These calculated values have been blurred a little, so none is exact

GaAs in F-43m, 0 state of C interstitial, zinc-blende, unpaired electrons: 2; approximate r2SCAN (remark: The search reached its limit of time before it had tried every likely hop, so a lower path is likelier than usual; If the spin changes on the way, to 0 unpaired electrons, the barrier in r2SCAN could be as low as 0.86 eV; If the spin changes on the way, to 0 unpaired electrons, the barrier in HSE06 could be as low as 0.87 eV); migration enthalpy (in all three dimensions) 0.64 eV
m-HfO2, N_i interstitial beside a Si_Hf substitution; approximate HSE06 (remark: N_i can rearrange into a lower defect); binding energy for Si_Hf(0) + N_i(-1) → Si_Hf–N_i(-1) 1.46 eV